Calculated results with some random noise added

approximate HSE06 gives a complex of a lithium atom occupying an aluminum site and substitutional oxygen on the nitrogen sublattice in wurtzite AlN a transition level above valence band (+1/0) of 0.36 eV.
approximate HSE06 predicts that substitutional Ge on the Si sublattice beside Al on the Si site in α-quartz SiO2 (space group P3221) has a ε(0/-1) − E_V of 1.15 eV.
approximate HSE06 predicts that a nearest-neighbor pair of interstitial H and Cl on the O site in cuprite Cu2O has a position of the -1/-2 level above the VBM of 1.43 eV.
approximate HSE06 predicts that the Li_Mg-V_O pair in rock-salt MgO has a transition level above valence band (+1/0) of 3.44 eV.
approximate HSE06 gives Li substituting for Zn as a nearest neighbour of Mg substituting for Zn in InGaZnO4 (space group P2/m) (an ordered alloy) a 0/-1 charge-state transition energy above the VBM of 0.78 eV.
approximate HSE06 predicts that the Ge_Si-N_i complex in diamond cubic Si (space group Fd-3m) has a position of the +1/0 level above the VBM of 0.39 eV.
approximate HSE06 predicts that a hydrogen atom at an interstitial site in zircon (ZrSiO4) has a transition level above valence band (+1/-1) of 4.69 eV.
approximate HSE06 predicts that Mg on Al's site next to Y on Al's site in alpha-Al2O3 (space group R-3c) has a ε(+1/0) above the valence band maximum of 0.7 eV.
approximate HSE06 predicts that the nearest-neighbour pair of Sr on the La sublattice and the N_O substitutional defect in hexagonal La2O3 (remark: the host may rearrange around N_O–Sr_La(+2)) has a location of ε(+3/+2) above the valence band edge of 2.41 eV.
approximate HSE06 predicts that nitrogen in place of one oxygen atom next to titanium replacing a gallium atom in β-Ga2O3 has a E(+2/+1) − E_VBM of 1.49 eV.
approximate HSE06 predicts that C at a N site in cubic BN has a +1/0 level, VBM-referenced of 0.72 eV.
approximate HSE06 predicts that substitutional F on the O site adjacent to Y occupying one Hf site in monoclinic HfO2 has a transition level above valence band (0/-1) of 5.75 eV.
approximate HSE06 predicts that a vacancy on the In sublattice immediately neighbouring Sn on the In sublattice in zinc-blende InP (space group F-43m) (remark: Sn_In–v_In(+1) can rearrange into a lower defect; Sn_In–v_In(0) can rearrange into a lower defect; Sn_In–v_In can rearrange into a lower defect) has a position of the +1/0 level above the VBM of 0.27 eV.
approximate HSE06 predicts that a nearest-neighbor pair of an Al_Si substitution and substitutional aluminum on the silicon sublattice in orthorhombic Si2N2O has a 0/-1 level, VBM-referenced of 1.03 eV.
approximate HSE06 predicts that a Mg atom occupying a Si site paired with a Si atom occupying a N site in β-Si3N4 (space group P63/m) has a E(+3/+1) − E_VBM of 1.46 eV.
approximate HSE06 gives the V_Si-V_Si complex in 4H-SiC (remark: v_Si–v_Si(-1) can rearrange into a lower defect; v_Si–v_Si(-2) can rearrange into a lower defect; the host may rearrange around v_Si–v_Si(-1)) a -1/-2 level relative to the VBM of 2.3 eV.
approximate HSE06 gives the F_O-N_O pair in wurtzite ZnO (space group P63mc) (remark: F_O–N_O(+5) has rearranged away from the named sites; F_O–N_O(+5) may not be converged) a +5/+1 level relative to the VBM of 0.27 eV.
approximate HSE06 gives the Al_Ti-Mg_Ti complex in rutile TiO2 (remark: sensitive to the host's soft mode; the host may rearrange around Al_Ti–Mg_Ti(+1)) a transition level above valence band (+1/0) of 0.46 eV.
approximate HSE06 predicts that Cl substituting for S with a single Cl atom replacing S as its nearest neighbour in bulk 2H-WS2 has a transition level above valence band (+1/0) of 0.87 eV.
approximate HSE06 predicts that the Si_Sc-H_i complex in cubic Sc2O3 has a position of the 0/-2 level above the VBM of 5.58 eV.
approximate HSE06 predicts that an empty Zr lattice site next to Ti occupying one Zr site in baddeleyite (ZrO2) (remark: the host may rearrange around Ti_Zr–v_Zr(-2); Ti_Zr–v_Zr can rearrange into a lower defect) has a ε(-2/-4) above the valence band maximum of 1.39 eV.
approximate HSE06 predicts that the nearest-neighbour pair of the Ta_Sn substitutional defect and a single Al atom replacing Sn in rutile SnO2 (space group P42/mnm) has a transition level for +1/0 relative to the VBM of 0.55 eV.
approximate HSE06 gives the H_i defect adjacent to N at a site normally held by O in rhombohedral LaAlO3 a position of the +5/+4 level above the VBM of 0.49 eV.
approximate HSE06 predicts that the As_Si-P_Si complex in SiGe, ordered as zinc blende (the real alloy is random) (remark: As_Si–P_Si(+1) can rearrange into a lower defect; As_Si–P_Si can rearrange into a lower defect) has a transition level for +2/+1 relative to the VBM of 1.27 eV.
approximate HSE06 predicts that As replacing a N atom next to Ca on the Ga site in wurtzite GaN (remark: As_N–Ca_Ga can rearrange into a lower defect) has a transition level above valence band (+1/0) of 0.81 eV.
approximate HSE06 predicts that a La_Zr substitution paired with a Sc_Hf substitution in HfZrO4 (space group Pc) (an ordered alloy) (remark: the host may rearrange around La_Zr–Sc_Hf(+2); the host may rearrange around La_Zr–Sc_Hf(+1)) has a transition level for +2/+1 relative to the VBM of 0.59 eV.
approximate HSE06 predicts that the 1NN complex of Zr occupying one Y site with one O atom in an interstitial position in cubic Y2O3 (space group Ia-3) has a +2/+1 level relative to the VBM of 0.34 eV.
approximate HSE06 gives one H atom in an interstitial position in the first coordination shell of a vacant Hf site in HfSiO4 (space group I41/amd) (remark: v_Hf–H_i(-5) may not be converged) an energy of the -3/-5 transition above the valence band top of 6.76 eV.
approximate HSE06 predicts that the Cl_Te-V_Te pair in zinc-blende CdTe (remark: the host may rearrange around Cl_Te–v_Te(+1)) has a ε(+3/+1) referenced to the valence band edge of 0.16 eV.
approximate HSE06 gives La on Ca's site next to a vacancy of Ca in fluorite CaF2 (remark: the host may rearrange around La_Ca–v_Ca(+2); a lower state of La_Ca–v_Ca(+2) may be missing; the host may rearrange around La_Ca–v_Ca(+1)) a E(+2/+1) − E_VBM of 0.34 eV.
approximate HSE06 predicts that the 1NN complex of P substituting for Te with Cl substituting for Te in zinc-blende ZnTe (remark: the host may rearrange around Cl_Te–P_Te(-2)) has a transition level above valence band (0/-2) of 1.8 eV.
approximate HSE06 predicts that the C_S-Re_Mo pair in molybdenite (MoS2) (space group P63/mmc) has a ε(0/-1) referenced to the valence band edge of 0.42 eV.